Surrogate-model predictions

formula & method & remark & result \\
\hline
Ti$_{5}$Al$_{2}$C$_{3}$(0001)/AlTi$_{4}$N$_{3}$(0001) junction & ML-r²SCAN+rVV10 & - & work of separation (WoS) 4.96 J m-2 \\
BaPdS$_{2}$(110)/CoF$_{2}$(101) junction & ML-r²SCAN+rVV10 & - & work of separation (WoS) 0.62 J m-2 \\
Pm-3m NbRh3(110) on R-3m AgInO2(01-12) & ML-r²SCAN+rVV10 & this method failed a lab check: work of separation & work of separation (WoS) 2.49 J m-2 \\
CoAl(110)/AlAs(110) junction & ML-r²SCAN+rVV10 & this method failed a lab check: work of separation & work of separation (WoS) 2 J m-2 \\
C2/m Pt3Si(10-1) on P4/nmm SnO(001) & ML-r²SCAN+rVV10 & this method failed a lab check: work of separation & work of separation (WoS) 1.29 J m-2 \\
In(001)/Mo$_{2}$B(211) junction & ML-r²SCAN+rVV10 & - & work of separation (WoS) 2.58 J m-2 \\
Pt(111)/Ca$_{3}$Ti$_{2}$O$_{7}$(110) junction & ML-r²SCAN+rVV10 & this method failed a lab check: work of separation & work of separation (WoS) 1.16 J m-2 \\
Co$_{2}$Si(101)/LaCu$_{2}$(10-11) junction & ML-r²SCAN+rVV10 & - & work of separation (WoS) 3.33 J m-2 \\
PbTe(110)/DyNiSb(110) junction & ML-r²SCAN+rVV10 & - & work of separation (WoS) 1.54 J m-2 \\
F-43m GaAs(100) on I4/mmm K2HgO2(001) & ML-r²SCAN+rVV10 & - & work of separation (WoS) 0.64 J m-2 \\
CoPt(100)/SrZnO$_{2}$(001) junction & ML-r²SCAN+rVV10 & this method failed a lab check: work of separation & work of separation (WoS) 1.64 J m-2 \\
TiAl$_{3}$(001)/Hf$_{2}$Si(211) junction & ML-r²SCAN+rVV10 & - & work of separation (WoS) 3.42 J m-2 \\
Pnma Ir3Si4(100) on Pnnm RuAs2(010) & ML-r²SCAN+rVV10 & this method failed a lab check: work of separation & work of separation (WoS) 1.97 J m-2 \\
Pnnm NiSb2(010) on P2/c GdTaO4(010) & ML-r²SCAN+rVV10 & this method failed a lab check: work of separation & work of separation (WoS) 0.34 J m-2 \\
Li(110) on PbWO4(001) (scheelite structure) & ML-r²SCAN+rVV10 & this method failed a lab check: a work of adhesion's change between two substrates & interfacial cleavage energy 1.47 J m-2 \\
NbIr(100)/BaH$_{2}$(100) junction & ML-r²SCAN+rVV10 & this method failed a lab check: work of separation & work of separation (WoS) 2.51 J m-2 \\